formula & space group & method & −ε′/ε″ (633 nm) \\
\hline
Ti2MnV6Zn3Pt & P4/mmm & ML-r2SCAN & 0.04 \\
Ta2Zr5Li & No. 139 & ML-r2SCAN & 0.34 \\